## amorphous Ta42Si35Mg23 oxide
an ML model of a learned potential results
volumetric mass density: 4.85 g/cc

## ordered CdSn0.5Ge0.5N2 in Pmn2_1, #31, missing Cd atom (v_Cd), optimal growth conditions for forming the defect
ML-r2SCAN with HSE06 band edges results
remark: further charges may be stable
defect formation energy at mid-gap: 4.10 eV

## Al3Ni5CoMn in R3m, #160
ML-r²SCAN results
predicted energy gap: 0.00 eV

## hexagonal CaAgAs(10-10) with an orthorhombic Ba2ZnSb2(110) overlayer
ML-r2SCAN+rVV10 with HSE06 band edges results
ΔE_v (Ba2ZnSb2 relative to CaAgAs): -0.42 eV

## P63/mmc Tb(10-11) on I-42d CuGaS2(101)
ML-r2SCAN+rVV10 with HSE06 band edges results
remark: this method failed a lab check; 4f levels left out
Schottky barrier to the conduction band: 0.72 eV

## YInO3/LaScO3 on CaSnO3(001)
an ML model of a dielectric-dependent hybrid + spin-orbit coupling results
remark: this method failed a lab check
ΔE_v (YInO3 relative to LaScO3): 0.18 eV

## Zn12PbSi5O24 in P1, #1
ML-r²SCAN results
E_f: -2.09 eV atom⁻¹

## molybdenum diselenide monolayer/vanadium disulfide
ML-r2SCAN+rVV10 with HSE06 band edges results
remark: this method failed a lab check
Schottky barrier to the conduction band: 1.51 eV

## ScSi4Te8 in C2/m, #12
ML-r2SCAN+rVV10 results
E_f: -0.26 eV atom⁻¹

## Pnma BaSi2O5(100) on Pn-3m SiC2N4(111)
ML-r2SCAN+rVV10 with HSE06 band edges results
ΔE_v (BaSi2O5 relative to SiC2N4): -1.14 eV

## ErAgKCl5 in C2/c, #15
ML-r2SCAN+rVV10 results
electron effective mass: 0.67 m_e

## TeO2 in C2/c, #15, v_O migration, ion charge: -2, path: the easiest
ML-r2SCAN on a learned potential's paths results
migration barrier E_m: 0.62 eV

## Co2WC8N8 in I4/mcm, #140
ML-r²SCAN results
remark: without LO-TO splitting
ω_max(Γ): 2305 cm^-1

## amorphous SiO2/HfO2 with an oxide layer of 50% La and 50% Ta
ML-r²SCAN results
remark: a learned potential made the glass; this method failed a lab check; the HfO2 is largely crystalline
shift in threshold voltage: -0.363 V

## amorphous Al14Hf6Si80
ML-r²SCAN results
remark: a learned potential made the glass
formation energy per atom: 0.13 eV atom⁻¹

## YCu5 on AlN(000-1)
ML-r2SCAN with HSE06 band edges results
remark: this method failed a lab check
Schottky barrier to the conduction band: 2.39 eV